Neural-network predictions for real and hypothetical materials (not first-principles results)

When La on the Sr site in strontium phosphate [R-3m] (in the growth that favours it most) is calculated with ML-r2SCAN with HSE06 band edges (remark: further charges may be stable), the formation energy (E$_{F}$ = E$_{g}$/2) is -0.12 eV.
We ran an ML model of the study of a defect (r2SCAN, against HSE06's band edges) on interstitial H in Cu2ZnSiTe4 [I-42m] (remark: further charges may be stable) and found that its E$_{f}$(defect) at E$_{F}$ = (E$_{V}$ + E$_{C}$)/2 for the most favorable chemical potentials is 1.62 eV.
When N on the Se site in MgGa$_{2}$Se$_{2}$S$_{2}$ [R-3m] (in the growth that favours it most) is calculated with ML-r2SCAN+rVV10 with HSE06 band edges (remark: further charges may be stable), the formation energy (E$_{F}$ = E$_{g}$/2) is 2.06 eV.
We ran ML-r2SCAN with HSE06 band edges on a Cl interstitial defect in lanthana [Cmc2$_{1}$] (in the growth that favours it most) (remark: further charges may be stable) and found that its formation energy (E$_{F}$ = E$_{g}$/2) is 1.84 eV.
When Zr on the Er site in zircon-type ErAsO$_{4}$ (in the growth that favours it most) is calculated with ML-r2SCAN with HSE06 band edges (remark: further charges may be stable), the formation energy (E$_{F}$ = E$_{g}$/2) is -0.10 eV.
When Nb on the Ti site in Al$_{4}$TiO$_{8}$ [C2/m] (in the growth that favours it most) is calculated with ML-r2SCAN with HSE06 band edges (remark: further charges may be stable), the formation energy (E$_{F}$ = E$_{g}$/2) is -0.58 eV.
We ran ML-r2SCAN with HSE06 band edges on Cd vacancy in MgCdSi2P4 [I-4] (in the growth that favours it most) (remark: further charges may be stable) and found that its formation energy (E$_{F}$ = E$_{g}$/2) is 2.13 eV.
When a missing O atom in barium orthophosphate [R-3m] (in the growth that favours it most) is calculated with ML-r2SCAN with HSE06 band edges (remark: further charges may be stable), the formation energy (E$_{F}$ = E$_{g}$/2) is 0.89 eV.